Calculated results with some random noise added

Formula  Symmetry  Case  Theory  Remark  Result
wurtzite GaN  P63mc  Cd on Ga's site next to Li on Ga's site  approximate DFT-HSE06  the host may rearrange around Cd_Ga–Li_Ga(0)  E_bind for neutral pair from neutral constituents (isolated defects minus complex) 0.59 eV
HfO2  Pca21, #29  Ta_Hf–La_Hf complex  approximate DFT-HSE06  -  E_bind for neutral pair from neutral constituents (isolated defects minus complex) 4.69 eV
AlN  -  C_N–C_N complex  approximate DFT-HSE06  C_N–C_N(+3) may not be converged  E_bind for (C_N–C_N)^{3+} from C_N^{+} + C_N^{+} + h⁺ (isolated defects minus complex) 3.16 eV
monoclinic ZrO2  P21/c  Cl on O's site next to interstitial H  approximate DFT-HSE06  -  E_bind for neutral pair from neutral constituents (isolated defects minus complex) 1.78 eV
Si  -  H_i–Zn_Si complex  approximate DFT-HSE06  -  E_bind for neutral pair from neutral constituents (isolated defects minus complex) 2.29 eV
beta-Ga2O3  -  In_Ga–Hf_Ga complex  approximate DFT-HSE06  -  E_bind for (Hf_Ga–In_Ga)^{+} from Hf_Ga^{+} + In_Ga^{0} (isolated defects minus complex) 0.13 eV
ZnO  -  V_O–In_Zn complex  approximate DFT-HSE06  -  E_bind for (In_Zn–V_O)^{3+} from In_Zn^{+} + V_O^{2+} (isolated defects minus complex) -1.4 eV
θ-Al2O3  C2/m  Ga on Al's site next to N on O's site  approximate DFT-HSE06  -  E_bind for (Ga_Al–N_O)^{+} from Ga_Al^{0} + N_O^{+} (isolated defects minus complex) 0.49 eV
ordered Hf0.5Zr0.5O2  Pc, #7  Y_Hf–N_O complex, ordered alloy  approximate DFT-HSE06  the host may rearrange around N_O–Y_Hf(+6); N_O–Y_Hf(+6) may not be converged; the host may rearrange around N_O(+5); N_O(+5) may not be converged; the host may rearrange around Y_Hf(+1)  E_bind for (N_O–Y_Hf)^{6+} from N_O^{5+} + Y_Hf^{+} (isolated defects minus complex) 1.23 eV
4H-SiC  -  Ti_Si–S_C complex  approximate DFT-HSE06  -  E_bind for neutral pair from neutral constituents (isolated defects minus complex) 1.11 eV
alpha-quartz SiO2  P3221, #154  Zr_Si–Hf_Si complex  approximate DFT-HSE06  -  E_bind for neutral pair from neutral constituents (isolated defects minus complex) -0.55 eV
ZnSe  -  H_i–V_Zn complex  approximate DFT-HSE06  -  E_bind for Fermi energy at mid-gap (isolated defects minus complex) 2.05 eV
GaAs  -  Zn_Ga–Cu_Ga complex  approximate DFT-HSE06  -  E_bind for (Cu_Ga–Zn_Ga)^{-} from Cu_Ga^{0} + Zn_Ga^{-} (isolated defects minus complex) -0.47 eV
Ge  -  V_Ge–Ga_Ge complex  approximate DFT-HSE06  -  E_bind for Fermi energy at the valence band edge (isolated defects minus complex) 0.95 eV